Estimates, from a fitted model

For each compound: ML-estimated ionization energy [electron volts]; ML-estimated bandgap [eV]
Mg2 P2 Sr1 | 4.6 2.1
Br1 Co1 | 6.0 2.2
Cu<sub>1.71</sub>Li<sub>0.29</sub>SnS<sub>3</sub> | 5.5 1.1
Ba4 C3 I6 Li3 N5 | 6.0 4.1
Rb2W0.99Sn0.01Br6 | 5.5 1.4
Ca2 F14 Mg1 Zn2 | 10.1 4.3
Ba1 Hg2 P2 | 4.5 0.8
Ba2 Cu3 O11 Tb4 | 4.6 1.9
HgH<sub>12</sub>C<sub>2</sub>I<sub>4</sub>O<sub>6</sub> | 6.6 2.9
Eu2H3Br | 3.7 2.0
La3FO4 | 5.8 5.4
Ir0.364C0.546Se2 | 5.7 1.4
Cs1 Na2 P1 | 2.0 1.0
PbH5SeCl3O2 | 7.3 3.6
Cu2 O9 Si3 Sn1 | 6.7 2.9
Ba1 Co1 F1 Se1 | 4.0 1.3
C1 Cs1 O1 S1 | 5.8 3.7
Cu<sub>1.88</sub>Li<sub>0.12</sub>SnS<sub>3</sub> | 5.5 1.0
Zn<sub>1.34</sub>Sn<sub>0.66</sub>N<sub>2</sub> | 5.7 1.4
Ca3 Ge3 O12 Sb2 | 6.6 4.0
Zn(CdAs)2 | 5.0 0.39
As1 Li1 Na2 | 3.0 1.3
antimony pentabromide | 7.5 2.2